## Cs3OAt (P63/mmc)
ML-r²SCAN results
bulk modulus K: 12 GPa

## AgMg(110) on MoC(10−10) (tungsten carbide structure)
ML-r2SCAN+rVV10 results
remark: this method failed a lab check
separation work: 2.7 J/m2

## Zn2TiO4 (zinc orthotitanate) (Fd-3m, No. 227)
ML-r2SCAN, quasi-harmonic to first order results
r2SCAN-calculated average linear thermal expansivity at T = 300 K: 8 ppm/K

## ZrZn on diamond(001)
ML-r2SCAN with HSE06 band edges results
remark: this method failed a lab check
ΦBn: 4.1 eV